Machine-learning estimates, not calculations

orthorhombic Ca2Ga2O5(010) deposited on orthorhombic disilicon dinitride oxide (110); ML-r2SCAN+rVV10; work of separation: 2.3 J/m²
tetragonal dimolybdenum boride (001) deposited on trigonal SrZn2P2(10-11); ML-r2SCAN+rVV10 (remark: this method failed a lab check: work of separation); work of separation: 2.2 J/m²
P63/mmc PdTe(10-11) on P-3m1 TiSe2(0001); ML-r2SCAN+rVV10; work of separation: 0.5 J/m²
face-centered cubic gold(111) deposited on tetragonal yttrium disilicide (001); ML-r2SCAN+rVV10; work of separation: 2.3 J/m²
spinel zinc rhodium oxide (100) deposited on loellingite iron diarsenide (101); ML-r2SCAN+rVV10; work of separation: 2.4 J/m²
Fm-3m ScSb(100) on Fm-3m Cu(111); ML-r2SCAN+rVV10; work of separation: 1.9 J/m²
monoclinic Ni3Sn4(100) deposited on orthorhombic thallium fluoride (100); ML-r2SCAN+rVV10 (remark: this method failed a lab check: work of separation); work of separation: 0.8 J/m²
tetragonal niobium arsenide (001) deposited on tetragonal lithium hydroxide (001); ML-r2SCAN+rVV10 (remark: this method failed a lab check: work of separation); work of separation: 0.9 J/m²
Pm-3m SrTl(111) on P4/nmm BiOI(001); ML-r2SCAN+rVV10 (remark: this method failed a lab check: work of separation); work of separation: 0.7 J/m²
cubic PtSn2(111) deposited on hexagonal Ta4AlC3(0001); ML-r2SCAN+rVV10; work of separation: 2.6 J/m²
P42/mnm Ti2N(110) on I41/amd Sn(101); ML-r2SCAN+rVV10; work of separation: 3.6 J/m²
hexagonal vanadium aluminum carbide (0001) deposited on trigonal Ti6O(0001); ML-r2SCAN+rVV10; work of separation: 5.2 J/m²
tetragonal Pd4Se(001) deposited on A15 tungsten(100); ML-r2SCAN+rVV10; work of separation: 5.3 J/m²
ζ-Fe2N-type divanadium carbide (010) deposited on orthorhombic indium monosulfide (010); ML-r2SCAN+rVV10 (remark: this method failed a lab check: work of separation); work of separation: 2.9 J/m²
tetragonal pentaniobium trisilicide (110) deposited on body-centered cubic sodium(110); ML-r2SCAN+rVV10; work of separation: 1.4 J/m²
orthorhombic yttrium monosilicide (111) deposited on MgCu2-type ZrW2(110); ML-r2SCAN+rVV10; work of separation: 3.2 J/m²
cubic potassium hexachloroplatinate (100) deposited on K2NiF4-type Ba2ZrS4(001); ML-r2SCAN+rVV10; work of separation: 0.3 J/m²
trigonal magnesium iodide (0001) deposited on rhombohedral KLaO2(10-14); ML-r2SCAN+rVV10; work of separation: 0.3 J/m²
hexagonal molybdenum mononitride (10-10) deposited on B1 lithium fluoride (100); ML-r2SCAN+rVV10 (remark: this method failed a lab check: work of separation); work of separation: 0.7 J/m²
P63mc AlN(11-20) on Cmc21 K2S3(010); ML-r2SCAN+rVV10; work of separation: 0.8 J/m²
orthorhombic FeAl3Si2(001) deposited on cubic niobium-tin(100); ML-r2SCAN+rVV10; work of separation: 3.6 J/m²
Fm-3m Co2MnGa(100) on Fm-3m Ni(111); ML-r2SCAN+rVV10; work of separation: 4.8 J/m²
hexagonal niobium diboride (10-11) deposited on tetragonal dititanium nitride (110); ML-r2SCAN+rVV10; work of separation: 4.1 J/m²
P-Ti3AlC(111) deposited on hexagonal perovskite Ba5Nb4O15(0001); ML-r2SCAN+rVV10 (remark: this method failed a lab check: work of separation); work of separation: 2.1 J/m²